Task: estimate the ML-r2SCAN meta-GGA result for Ba1 Hf1 Mg1 (P-62m).
Answer: heat of formation 0.17 eV/atom

Task: estimate the ML-r2SCAN meta-GGA result for CrRu3 (Imm2).
Answer: heat of formation 0.05 eV/atom

Task: estimate the ML-r2SCAN meta-GGA result for Nb4CrC3 (C2/m).
Answer: heat of formation -0.47 eV/atom

Q: What does ML-r2SCAN meta-GGA give for Ba10InSnBi4 (P-3)?
A: The heat of formation is -0.92 eV/atom.